Every entry in this file is a machine-learned estimate of what the listed functional would return, not a calculated or measured result. Some random noise has been added.

For the CaGe/SiGe(100) interface with a single vanadium interstitial (remark: an idealized interface), the segregation energy per atom (most stable interface position minus a position inside the semiconductor) expected from ML-r²SCAN is -0.7 eV.
The table lists the ML-r2SCAN+rVV10 relaxed separation energy per unit area for the interface between AgMg(110) and Si-ended 312 MAX-structured Ti3SiC2(0001) containing an amount of H equivalent to 0.58 ML (remark: this method has passed no lab check, and failed one on pairs that react) as 1.1 J m⁻².
Using ML-r²SCAN, we find that the interfacial work of separation for AgMg(110) bonded to rhombohedral MoB2-structured MoB2(10-14) with 0.83 ML of Cl in between (remark: not checked against measurements) is about 0.2 J m⁻².
The ML-r²SCAN functional places the best-site segregation energy (interface minus semiconductor interior) for the Zr_i defect at an interface site in the Pt/Si(110) stack (remark: an idealized interface) at about -2.9 eV.
Applied to Be on Si's site next to interstitial Pt in diamond cubic Si (Fd-3m), ML-HSE gives the complex binding energy (isolated defects minus complex) for neutral pair from neutral constituents as about 2.27 eV.
ML-r2SCAN+rVV10 puts the relaxed film-substrate work of separation for Ag(111) on CrB-structured TaB(101) with an amount of H equivalent to 1/4 ML where the two meet (remark: this method has passed no lab check, and failed one on pairs that react) at 2.1 J m⁻².
Modelling a vacancy whose nearest neighbours include two S in Ge (germanium) with an interstitial Li atom attached with ML-HSE, one finds that the sequential binding energy (energy with which the preformed neutral cluster holds one further neutral interstitial) is 1.9 eV.
Modelling interstitial Ag next to interstitial Cr in HfO2 (Pca21) with ML-HSE, one finds that the pairing energy for neutral defects (> 0 is attractive) is 0.4 eV.
Within ML-HSE, the pair binding energy (isolated defects minus complex) for neutral defects for S on Si's site next to interstitial W in diamond cubic Si (Fd-3m) comes to about 1.0 eV.
For Sb on N's site next to interstitial B in Si2N2O (Cmc21), the binding energy (positive if bound) for neutral pair from neutral constituents expected from ML-HSE is 1.3 eV.
At the ML-r²SCAN level, the work of adhesion (energy per area to part the interface into relaxed surfaces, leaving the impurity where the energy is lower) for Be(0001)/aluminium diboride-structured YB2(10-11) with C at 0.56 monolayer coverage between film and substrate (remark: not checked against measurements) is about 2.0 J m⁻².
Based on ML-HSE, the pairwise binding energy for the centre in monolayer WSe2 resulting from the capture of an extra C atom on the monolayer by the W monovacancy (remark: all defects neutral) is estimated at 1.7 eV.
Evaluating the binding energy of the complex for neutral pair from neutral constituents (positive if bound) for an interstitial Au atom next to Y-site Mg in cubic Y₂O₃ (No. 206) with ML-HSE gives 2.8 eV.
With exchange and correlation described by ML-r²SCAN, the interfacial work of separation for wolframite-structured InTaO4(010) covered first with 13.4 H atoms per square nanometre and then with Ag(111) (remark: not checked against measurements) is 0.3 J m⁻².
Turning to the Sn(100)/Ga2O3(100) (β-gallia type) stack with 9.8 atoms/nm² of Cl between the layers (remark: this method failed a lab check: a work of adhesion's change between two substrates), the ML-r2SCAN+rVV10 relaxed work of separation (cost per unit area of detaching the film, with the impurity on the more favourable face) amounts to 0.40 J m⁻².
Here the E$_{bind}$ (positive means attraction) for neutral defects for the Cl-N pair (Cl$_\text{i}$–N$_\text{i}$) in diamond-cubic germanium (Fd-3m) is given by ML-HSE as about 1.1 eV.
ML-r²SCAN puts the interface segregation energy (referenced to the dopant inside the semiconductor, negative if the best interface site attracts it) for an extra F atom between lattice sites at the buried interface of HfAl3-covered Ge(110) (remark: an idealized interface) at about -1.76 eV.
Evaluating the work of separation for the Bi(0001)/FeB-structured TiSi(210) interface after the addition of O at an areal density of 11.7 nm^-2 (remark: this method has passed no lab check, and failed one on pairs that react) with ML-r2SCAN+rVV10 gives about 0.6 J m⁻².
